Surrogate-model predictions

We ran ML-predicted HSE06 on As on La's site next to Si on La's site in rhombohedral LaAlO3 (R-3c) and found that its binding energy (Fermi level at mid-gap) is 0.8 eV.
We ran estimated HSE06 on Ti substituting for Be next to the Nb_Be substitutional defect in wurtzite BeO and found that its binding energy (positive if they attract) (Nb_Be(+1) + Ti_Be(0) → Nb_Be–Ti_Be(+1)) is 0.98 eV.
When the La-on-Hf substitution adjacent to an interstitial O atom in HfO2 (Pca21) is calculated with ML-predicted HSE06, the binding energy, neutral complex from neutral partners is 0.83 eV.
When the Zn_In-Li_i pair in bixbyite In2O3 is calculated with ML-predicted HSE06, the binding energy (positive if they attract) (Zn_In(-1) + Li_i(+1) → Zn_In–Li_i(0)) is 0.78 eV.